Calculated results with some random noise added

At the approximate HSE06 level, magnesium substituting for hafnium next to strontium at a hafnium site in HfZrO4 [Pc] (an ordered alloy) shows a binding energy (positive if they attract) (Fermi level at mid-gap) of -0.63 eV. According to approximate HSE06, the first-neighbour pair formed by N substituting for O and Ga substituting for Al in alpha-Al2O3 has a binding energy of the neutral pair of 0.56 eV. According to approximate HSE06, an interstitial O atom and one O atom in an interstitial position on neighbouring sites in β-Si3N4 [P63/m] (remark: O_i–O_i can rearrange into a lower defect; the host may rearrange around O_i(-2)) has a binding energy associated with O_i(-2) + O_i(0) → O_i–O_i(-2) of 1.69 eV. According to approximate HSE06, the first-neighbour pair formed by the V_Te defect and As on the Te sublattice in cubic CdTe (remark: the host may rearrange around As_Te–v_Te(-1)) has a Fermi-level-dependent binding energy at the conduction band's bottom of 0.09 eV. According to approximate HSE06, one O atom in an interstitial position and a single Al atom replacing Si side by side in diamond cubic Si has a pair binding energy at total charge -1 of -0.1 eV. According to approximate HSE06, the first-neighbour pair formed by a vacant O site and a single Al atom replacing Sn in rutile SnO2 [P42/mnm] has a binding energy for Al_Sn(-1) + v_O(+2) → Al_Sn–v_O(+1) of 1.74 eV. At the approximate HSE06 level, a single C interstitial as a nearest neighbour of the B-on-Si substitution in 4H-SiC [P63mc] shows an energy gain upon B_Si(-1) + C_i(+2) → B_Si–C_i(+1) of 4.17 eV. At the approximate HSE06 level, Al substituting for Mg in the first coordination shell of the Ga_Mg substitutional defect in rock-salt MgO shows a binding energy (positive if they attract) (between neutral defects) of 1.53 eV. According to approximate HSE06, one N atom in place of a host O atom and one Ge atom in place of a host Ga atom side by side in β-Ga2O3 [C2/m] has a Fermi-level-dependent binding energy at the conduction band's bottom of 0.64 eV. According to approximate HSE06, F on O's site next to Mg on In's site in bixbyite In2O3 has a pair binding energy at total charge +1 of 0.14 eV. At the approximate HSE06 level, strontium at a hafnium site next to titanium substituting for hafnium in baddeleyite-type HfO2 shows a binding energy (positive if they attract) (Sr_Hf(-2) + Ti_Hf(0) → Sr_Hf–Ti_Hf(-2)) of 0.17 eV. According to approximate HSE06, Ga at a site normally held by Si with one Zr atom in place of a host Si atom as its nearest neighbour in α-quartz SiO2 has a pair binding energy (Ga_Si(-1) + Zr_Si(0) → Ga_Si–Zr_Si(-1)) of 0.25 eV. At the approximate HSE06 level, a single In atom replacing Ga immediately neighbouring the Mg_Ga substitutional defect in wurtzite GaN (remark: a level of In_Ga–Mg_Ga(0) may be missing) shows a binding energy of the 0 complex of -0.22 eV. According to approximate HSE06, substitutional niobium on the zirconium sublattice next to an oxygen vacancy in monoclinic ZrO2 [P21/c] has an energy lowering upon pairing, Nb_Zr(-1) + v_O(-1) + e⁻ → Nb_Zr–v_O(-3) of 0.37 eV. According to approximate HSE06, the nearest-neighbour pair of a vacancy left by a missing Si atom and the V_O defect in zircon, ZrSiO4 (remark: v_O–v_Si can rearrange into a lower defect; v_Si can rearrange into a lower defect) has a binding energy evaluated at mid-gap of 5.7 eV. According to approximate HSE06, a complex of a single F atom replacing O and Si at a site normally held by Ge at nearest-neighbour separation in rutile GeO2 has a binding energy when E_F lies at the valence band's top of 0.05 eV.